Machine-learning estimates, not calculations

crystal  functional  remark  work of separation [J m-2]
Cs2PtCl6 (111)/HfS2 (0001) junction  estimated r2SCAN+rVV10  -  0.21
bcc W (100)/RhSi (100) junction  estimated r2SCAN+rVV10  -  4.52
I4/mmm Hf3Te2(001) on P42/ncm AuBr(001)  estimated r2SCAN+rVV10  this method failed a lab check: work of separation  0.25
Fm-3m SnF3(110) on Fm-3m GeTe(110)  estimated r2SCAN+rVV10  -  0.34
RuSi (110)/Bi2MgO6 (110) junction  estimated r2SCAN+rVV10  -  4.88
hexagonal C (0001)/CaO2 (001) junction  estimated r2SCAN+rVV10  this method failed a lab check: work of separation  0.32
Al (001) deposited on YAlO3 (001)  estimated r2SCAN+rVV10  this method failed a lab check: a work of adhesion's change between two substrates  1.45
HfW2 (100)/HfGe2 (010) junction  estimated r2SCAN+rVV10  -  4.74
CoB (110)/PdCoO2 (01-12) junction  estimated r2SCAN+rVV10  -  2.72
Mo2N (100)/CuAu (110) junction  estimated r2SCAN+rVV10  -  2.88
Mg3P2 (110)/RbGeI3 (110) junction  estimated r2SCAN+rVV10  -  0.67
Ra (100)/TaN (10-10) [P-6m2] junction  estimated r2SCAN+rVV10  -  1.37